ordered TaTiFeAs0.5P0.5 in No. 82 was studied in ML-r2SCAN meta-GGA, where its bare plasma frequency ω_pl equals 1.75 eV. Ta6AlSn in Pm-3 was studied in ML-r2SCAN meta-GGA, where its bare plasma frequency ω_pl equals 3.96 eV. Within ML-r2SCAN meta-GGA, AlNi14Ti in No. 160 is found to have a bare plasma frequency ω_pl of 3.09 eV. B7CN7Th3 in No. 10 was studied in ML-r2SCAN meta-GGA, where its bare plasma frequency ω_pl equals 3.55 eV. Al2Pd2Sr3 in No. 57 was studied in ML-r2SCAN meta-GGA, where its bare plasma frequency ω_pl equals 1.99 eV. Within ML-r2SCAN meta-GGA, ordered Ta1.5Nb0.5Au in No. 123 is found to have a bare plasma frequency ω_pl of 5.18 eV. Within ML-r2SCAN meta-GGA, PtTi2Zn in No. 99 is found to have a bare plasma frequency ω_pl of 3.86 eV. Within ML-r2SCAN meta-GGA, ScCu7As in P4/nmm is found to have a bare plasma frequency ω_pl of 4.47 eV.